Estimates, from a fitted model

# ML-estimated band gap [electron volts]; ML-estimated linear thermal expansion coefficient [10⁻⁶/K]; ML-estimated melting point [K]; ML-estimated enthalpy of formation [eV/atom]; ML-estimated Debye temperature [K]
RbSb(SO4)2, 4.6 24.0 780 -1.67 255
K4P21N, 1.8 23.7 690 -0.24 245
KTa2B3Se10, 1.6 18.7 1100 -0.63 172
YbC3O9, 4.0 12.8 890 -1.87 311
GePtSe4 (C2/m, No. 12), 1.1 13.0 1100 -0.37 213
C5Se3P5Cl, 2.4 22.5 530 0.34 177
Er3AlS6 (Cmc2_1, No. 36), 3.1 10.7 1700 -2.09 296
InAl0.2875Ag1.75Ga5.4625Se11, 2.0 8.8 1200 -0.67 220
CsHf1.21W0.79O6, 3.5 7.5 1900 -2.88 322
BaSrPd0.9Ge0.1O3, 1.4 10.8 1900 -2.36 350
Sr3F3YbO3, 4.2 12.4 2100 -3.82 374
Ti0.8Ga0.2O2 (P4_2/mnm, No. 136), 3.2 8.7 1800 -3.06 727
SrZnGeSe4, 2.5 14.1 1200 -1.06 222
Ti3Cd2S8, 1.0 12.8 1300 -1.22 293
Co2NiGeS4, 0.58 12.0 1200 -0.50 365
InSb2S4, 1.6 15.6 890 -0.42 207
Ba3CoS3.6Se0.4Cl, 1.9 16.6 1500 -1.99 230
Tl2S3 (thallium(III) sulfide), 1.7 20.7 660 -0.24 142
CsY4Te6, 1.2 16.1 1800 -1.64 174
RbSbO2, 3.0 24.3 940 -1.65 201
Ca1.6AlBa0.4SbTe5, 1.1 16.7 1100 -1.01 182
Ba3La3(Zn3O7)2, 3.9 14.1 1800 -2.67 363
TlAlS2, 2.7 12.0 1100 -1.02 200
Cu2MnSnTe4, 0.9 8.2 920 -0.27 193
Sb0.8P0.2O2, 3.9 12.5 1100 -1.77 316
Fm-3m K2InAgBr6, 2.5 27.2 750 -1.33 148
Y2S2Se, 2.9 8.5 1900 -2.38 287
Cs2IrBr6, 1.4 37.0 780 -1.19 106
V2Pb4S6O21, 3.1 16.3 950 -1.60 280
S3O10, 7.4 35.6 240 -1.12 235
LiLaGeS4, 3.2 13.0 1300 -1.48 275
K2PdCl4O8, 2.4 36.3 500 -0.61 205